All values below are estimates from a machine-learned model of what the named method would give, not calculations or measurements. Some random noise has been added.

The value we adopt for the ML-HSE06 pair binding energy of Si (Fd-3m) with an extra Zn atom between lattice sites sitting right next to the Ag_i defect (remark: all defects neutral) is about 0.6 eV.
The ML-r2SCAN+rVV10 functional places the relaxed adhesion energy (work per area to split the interface, minimized over which surface keeps the impurity) for Cu(111) bonded to α-cristobalite-type SiO2(101) with S at an areal density of 11.0 nm^-2 in between (remark: this method failed a lab check: a work of adhesion's change between two substrates) at 0.27 J/m².
Going by ML-r2SCAN, the work of separation (relaxed, with the impurity staying on whichever surface gives the lower energy) for the Fe(110)/Hf-ended orthorhombic perovskite-type SrHfO3(010) stack with 1.4e15 B atoms per square centimetre between the layers (remark: not checked against measurements) should be 1.99 J/m2.
The best-site segregation energy that ML-r2SCAN assigns to the S_i defect at the interface that Si(001) forms with Ta (remark: an idealized interface) is -2.06 eV.
The predicted pair binding energy for monolayer MoSe2 with Cd at a site normally held by Mo sitting right next to Na at a site normally held by Mo (remark: all defects neutral), using ML-HSE06, is 0.8 eV.
The ML-r2SCAN number for the segregation energy of a single Ti interstitial at the Pt3In/Si(110) interface (remark: an idealized interface) is -2.1 eV.
With the ML-r2SCAN functional, the impurity-modified work of separation for the Ir(111)/Pt-ended PtCoO2(0001) (delafossite structure) stack with H at 8.3 atoms per nm² between the layers (remark: not checked against measurements) works out to 2.7 J/m².
Note on the ScPt3 (relaxed from COD 1523300)/Ge(001) heterointerface hosting one Pt atom in an interstitial position (remark: an idealized interface): segregation energy (best interface site versus semiconductor bulk, negative values favour pile-up) with ML-r2SCAN is -1.0 eV.
The stepwise interstitial binding energy for the defect in silicon made by adding an extra Zr atom between lattice sites to a monovacancy with three S substituted in its first shell (remark: all defects neutral), according to ML-HSE06, is 2.6 eV.
Our ML-r2SCAN+rVV10 estimate of the relaxed separation work for Au(111) bonded to Pd-ended delafossite-type PdCoO2(0001) with S at a coverage of 0.14 ML in between (remark: this method has passed no lab check, and failed one on pairs that react) is 2.1 J/m².
Applied to the first-neighbour pair formed by a single B atom replacing Ge and an extra Co atom between lattice sites in SiGe, ordered as zinc blende (the real alloy is random), ML-HSE06 gives the binding energy (separated minus paired, all defects neutral) as 1.2 eV.
If you need the defect-defect binding energy for a single Ta atom replacing Si paired with Mo at a site normally held by Si at nearest-neighbour distance in silicon (remark: all defects neutral), ML-HSE06 gives 3.4 eV.
Based on ML-r2SCAN, the interfacial segregation energy for a single H interstitial at the interface of amorphous Al2Ti2O7 on Si(001) (remark: an idealized interface; a learned potential made the glass) is estimated at -1.0 eV.
For a system consisting of Ni on a host lattice site and one S atom in place of a host Si atom in adjacent positions in the silicon lattice, the ML-HSE06 binding energy (neutral pair relative to its separate neutral parts, positive if bound) is 2.2 eV.
